Crystal & Symmetry & Functional & Conduction-band effective mass [m_e] \\
\hline
Al$_2$BiSb & I-42d & ML-r2SCAN+rVV10 & 0.098 \\
BaMgCd$_3$Hg$_3$S$_8$ & C2 & ML-r²SCAN & 0.228 \\
Bi$_{2}$Cu$_{2}$K$_{3}$Rb & Pm, no. 6 & ML-r2SCAN+rVV10 & 0.34 \\
C26Cl18P4 & P-1 & ML-r2SCAN+rVV10 & 3.2 \\
Ba$_5$Li$_2$La$_5$Ag$_3$S$_{15}$ & P-1 & ML-r²SCAN & 1.07 \\
ZnCdS2 & P21 & ML-HSE06 with spin-orbit coupling where it matters, over all directions & 0.207 \\
Ti$_2$Fe$_2$AlP & I-42d & ML-r²SCAN & 1.10 \\
K$_8$ZrSb$_4$ & Fd-3m & ML-r2SCAN+rVV10 & 2.06 \\